ML estimates for real and hypothetical materials:

1. Y3Mo8C8 (C2/c): ML-r²SCAN hydrostatic bulk modulus 222 GPa
2. C7H7CoNO6 (C2/c), temperature: 300 K: ML-r²SCAN lattice thermal conductivity (c) 2.86 W/(m K)
3. Y3Ca2Au4 (C2/m): ML-r²SCAN highest plasma frequency 3.29 eV
4. BaFeBeSb2 (P4/nmm): ML-r²SCAN lead of parallel spins over the best other order -179 meV per magnetic atom
5. NNbNi (Pnma): ML-r²SCAN interband ε2 (3 eV) 17.7
6. Y3Hf3Sn2Bi (P4mm): ML-r²SCAN sunlight absorbed by an opaque piece 50.8 %
7. LiAl5Se8 (P-42m): ML-r²SCAN r2SCAN gap without the coupling 2.40 eV
8. CeW4Mo5 (P4/mmm): ML-r²SCAN absorption of a small sphere in water (700 to 1350 nm) 3.28 μm²/μm³
9. Ca3NpHf2Mo6 (C2/m): ML-r²SCAN states at the Fermi level 0.74 per eV per atom
10. CeWO5 (C2/c): ML-r2SCAN + SOC r2SCAN gap with the coupling 1.58 eV
11. MgBAsO5 (P21/c): ML-r²SCAN elastic constant (C44) 81.2 GPa
12. Na2Au3Br (P-3m1): ML-r²SCAN plasmonic quality −ε1/ε2 at 633 nm 0.37